Approximate values from a learned model for materials that may not exist

monoclinic K2LiAsO4 (P21/c) | ML-HSE06 | predicted energy gap 5.88 eV
amorphous Mg75Y13Si9Sc3 oxide | ML-r²SCAN (remark: a learned potential made the glass) | ΔE_form -2.98 eV per atom
monoclinic C15H13NO (Cc) | ML-r2SCAN+rVV10 | shear modulus of elasticity 5.1 GPa
I41/amd MoB(001) on P63/mmc InGaO3(11-20) | ML-r2SCAN+rVV10 (remark: this method failed a lab check) | work of interfacial separation 1.69 J/m2
cubic Sn2MoGa (Fm-3m) | ML-r²SCAN | direction-averaged coefficient of linear thermal expansion (CLTE) at 300 K 13.7 ppm/°C
Co5Se4S2 (C2/m) | ML-r²SCAN | compression modulus 81 GPa
a-SnO2-WO3-GeO2 (molar ratio 66:24:10) | ML-r²SCAN (remark: a learned potential made the glass) | DC dielectric constant 13.2
6H-SiC(000-1)/CoSi2 interface | ML-r²SCAN | interfacial energy 1.74 J/m2
orthorhombic Li5BO4 (Pmmn) | ML-HSE06 | predicted energy gap 7.32 eV
In2MgO (R-3m) | ML-r²SCAN | ρ(300 K) 19.7 μΩ·cm
β-Ga2O3/β-Al1.5In0.5O3 heterojunction, coherently strained to (001)-oriented β-AlIn0.25Ga0.75O3 | an ML model of a dielectric-dependent hybrid+SOC (remark: this method failed a lab check) | conduction band discontinuity ΔE_c (positive if higher in β-Al1.5In0.5O3) 0.79 eV
tetragonal BaCaSn2Sb4 (I4/mmm) | ML-r²SCAN | enthalpy of formation -0.51 eV per atom